{"formula": "amorphous Ba0.42Zn0.29Ga0.19Si0.1Ox", "xc": "ML-r2SCAN+rVV10", "remark": "a learned potential made the glass", "modulus of elasticity [GPa]": 55}
{"formula": "amorphous B:H (39 at.% H, 1.779 g/cm3)", "xc": "ML-r2SCAN+rVV10", "remark": "a learned potential made the glass", "modulus of elasticity [GPa]": 151}
{"formula": "amorphous La0.41Si0.36Ga0.23Ox", "xc": "ML-r2SCAN+rVV10", "remark": "a learned potential made the glass", "modulus of elasticity [GPa]": 79}
{"formula": "amorphous Si-W-B-O-N (cation ratio Si:W:B = 70:22:8, N/(N+O) = 0.76)", "xc": "ML-r2SCAN+rVV10", "remark": "a learned potential made the glass", "modulus of elasticity [GPa]": 183}
{"formula": "amorphous Ti0.53Hf0.27Zr0.13Al0.07Ox", "xc": "ML-r2SCAN+rVV10", "remark": "a learned potential made the glass", "modulus of elasticity [GPa]": 134}
{"formula": "amorphous Fe72B14Si14", "xc": "ML-DFT-r2SCAN", "remark": "a learned potential made the glass; the modulus is about 15% above a fully relaxed glass's", "modulus of elasticity [GPa]": 170}
{"formula": "amorphous Al–N–H (54 at.% Al, 36 at.% N and 10 at.% H, 2.592 g/cm3)", "xc": "ML-r2SCAN+rVV10", "remark": "a learned potential made the glass", "modulus of elasticity [GPa]": 237}
{"formula": "amorphous HfBaOx (Hf:Ba = 92:8)", "xc": "ML-r2SCAN+rVV10", "remark": "a learned potential made the glass", "modulus of elasticity [GPa]": 134}
{"formula": "amorphous Mg63Nb37 oxide", "xc": "ML-r2SCAN+rVV10", "remark": "a learned potential made the glass", "modulus of elasticity [GPa]": 109}
{"formula": "amorphous Ti0.57Sr0.25Si0.1Hf0.08Ox", "xc": "ML-r2SCAN+rVV10", "remark": "a learned potential made the glass", "modulus of elasticity [GPa]": 92}
{"formula": "amorphous Fe–Zn–B (39 at.% Fe, 33 at.% Zn and 28 at.% B)", "xc": "ML-DFT-r2SCAN", "remark": "a learned potential made the glass; the modulus is about 15% above a fully relaxed glass's", "modulus of elasticity [GPa]": 139}
{"formula": "amorphous Si-Ca-O-N (cation ratio Si:Ca = 86:14, N/(N+O) = 0.41)", "xc": "ML-r2SCAN+rVV10", "remark": "a learned potential made the glass", "modulus of elasticity [GPa]": 125}
{"formula": "amorphous Si-Al-Zr-Y-O-N (cation ratio Si:Al:Zr:Y = 70:13:9:8, N/(N+O) = 0.4)", "xc": "ML-r2SCAN+rVV10", "remark": "a learned potential made the glass", "modulus of elasticity [GPa]": 140}
{"formula": "amorphous Zr-Si-O-N (cation ratio Zr:Si = 61:39, N/(N+O) = 0.43)", "xc": "ML-r2SCAN+rVV10", "remark": "a learned potential made the glass", "modulus of elasticity [GPa]": 141}
{"formula": "amorphous Co–Sc–B (54 at.% Co, 6 at.% Sc and 40 at.% B)", "xc": "ML-DFT-r2SCAN", "remark": "a learned potential made the glass; the modulus is about 15% above a fully relaxed glass's", "modulus of elasticity [GPa]": 212}
{"formula": "amorphous Ni–Cu–B (69 at.% Ni, 9 at.% Cu and 22 at.% B)", "xc": "ML-DFT-r2SCAN", "remark": "a learned potential made the glass; the modulus is about 15% above a fully relaxed glass's", "modulus of elasticity [GPa]": 132}
{"formula": "amorphous Mo78Ge13Zr9 oxide", "xc": "ML-r2SCAN+rVV10", "remark": "a learned potential made the glass", "modulus of elasticity [GPa]": 43.5}
{"formula": "amorphous As22Ge25Se40S13", "xc": "ML-r2SCAN+rVV10", "remark": "a learned potential made the glass", "modulus of elasticity [GPa]": 20.1}
{"formula": "amorphous Sn0.43Zn0.29P0.28Ox", "xc": "ML-r2SCAN+rVV10", "remark": "a learned potential made the glass", "modulus of elasticity [GPa]": 89}
{"formula": "amorphous As34Al32Se34", "xc": "ML-r2SCAN+rVV10", "remark": "a learned potential made the glass", "modulus of elasticity [GPa]": 41.2}
{"formula": "amorphous Si41B30Ba29 oxide", "xc": "ML-r2SCAN+rVV10", "remark": "a learned potential made the glass", "modulus of elasticity [GPa]": 46.4}
{"formula": "amorphous Au81Ba11Mg8 oxynitride with 42% N", "xc": "ML-r2SCAN+rVV10", "remark": "a learned potential made the glass", "modulus of elasticity [GPa]": 49.4}
{"formula": "amorphous Al0.7Hf0.18Si0.06Y0.06Ox", "xc": "ML-r2SCAN+rVV10", "remark": "a learned potential made the glass", "modulus of elasticity [GPa]": 146}
{"formula": "amorphous P–N–H (86 at.% P, 5 at.% N and 9 at.% H, 2.498 g/cm3)", "xc": "ML-r2SCAN+rVV10", "remark": "a learned potential made the glass", "modulus of elasticity [GPa]": 87}
{"formula": "amorphous Zr0.65Nb0.23Al0.07Ta0.05Ox", "xc": "ML-r2SCAN+rVV10", "remark": "a learned potential made the glass", "modulus of elasticity [GPa]": 124}
{"formula": "amorphous Ga0.47Hf0.37Al0.16Ox", "xc": "ML-r2SCAN+rVV10", "remark": "a learned potential made the glass", "modulus of elasticity [GPa]": 131}
{"formula": "amorphous Hf82Zr11Si7 oxide", "xc": "ML-r2SCAN+rVV10", "remark": "a learned potential made the glass", "modulus of elasticity [GPa]": 144}
{"formula": "amorphous Ge8Se46Te46", "xc": "ML-r2SCAN+rVV10", "remark": "a learned potential made the glass", "modulus of elasticity [GPa]": 16.5}
{"formula": "amorphous SrGaOx (Sr:Ga = 92:8)", "xc": "ML-r2SCAN+rVV10", "remark": "a learned potential made the glass", "modulus of elasticity [GPa]": 53}
{"formula": "amorphous SiAlOx (Si:Al = 96:4)", "xc": "ML-r2SCAN+rVV10", "remark": "a learned potential made the glass", "modulus of elasticity [GPa]": 69}
{"formula": "amorphous GaCaOx (Ga:Ca = 87:13)", "xc": "ML-r2SCAN+rVV10", "remark": "a learned potential made the glass", "modulus of elasticity [GPa]": 106}
{"formula": "amorphous Ge–Sb–Te–Se (30 at.% Ge, 12 at.% Sb, 12 at.% Te and 46 at.% Se)", "xc": "ML-r2SCAN+rVV10", "remark": "a learned potential made the glass", "modulus of elasticity [GPa]": 21.6}